Estimates from a network trained on simulations for known or invented materials.

ML-r2SCAN+rVV10 gives BiOF(001) [P4/nmm]/PtAl(100) [P213] a shortest interfacial contact distance of 1.9 Å.
ML-r2SCAN+rVV10 gives PdGe(101) [Pnma]/YP(100) [Fm-3m] a shortest interfacial contact distance of 2.4 Å.
ML-r2SCAN+rVV10 gives Ir4Si5(001) [P21/m]/WO3(001) [P4/nmm] a shortest interfacial contact distance of 1.6 Å.
ML-r2SCAN+rVV10 gives Cr(110) [Im-3m]/Ag2ZnSnS4(110) [I-42m] a shortest interfacial contact distance of 2.3 Å.
ML-r2SCAN+rVV10 gives YSi2(101) [I41/amd]/SnTe(100) [Fm-3m] a shortest interfacial contact distance of 2.7 Å.
ML-r2SCAN+rVV10 gives FeSn2(110) [I4/mcm]/Ru(0001) [P63/mmc] a shortest interfacial contact distance of 2.6 Å.
ML-r2SCAN+rVV10 gives TiSi2(001) [Fddd]/LaGaO3(110) [Pnma] a shortest interfacial contact distance of 1.8 Å.
ML-r2SCAN+rVV10 predicts that Pm-3m HoHg(110) on P21 HfZrO4(001) [ferroelectric hafnia (100)] has a shortest interfacial contact distance of 2.2 Å.
ML-r2SCAN+rVV10 predicts that Sc2C(0001) [P-3m1]/Pd(100) [Fm-3m] has a shortest interfacial contact distance of 2.5 Å.
ML-r2SCAN+rVV10 predicts that Pbam Pb3O4(100) on Pnma LaInO3(100) has a shortest interfacial contact distance of 2.2 Å.
ML-r2SCAN+rVV10 predicts that Ta3B2(100) [P4/mbm]/HoAs(100) [Fm-3m] has a shortest interfacial contact distance of 2.4 Å.
ML-r2SCAN+rVV10 predicts that Fm-3m Mg2Ge(111) on P-1 HfZrO4(110) [baddeleyite (110)] has a shortest interfacial contact distance of 2.0 Å.